P3_221 SiO2(10-11)/Fd-3m ZnGa2O4(110) heterojunction, lattice match 2; ML-r2SCAN+rVV10 with HSE06 band edges; valence offset (film less substrate) -0.91 eV